Predictions of a model fitted to DFT for possibly hypothetical materials (not calculations):

ML-r²SCAN shifted to the HSE06 gap predicts that K₃NpO₄(O₂) [P2₁/c] has an estimated energy difference ΔE (absorption onset minus band gap) of 0.201 eV.
ML-r²SCAN+U+rVV10 shifted to the HSE06 gap predicts that CeCoInCl₆ [I4̄m2] has an estimated energy difference ΔE (absorption onset minus band gap) of 0.193 eV.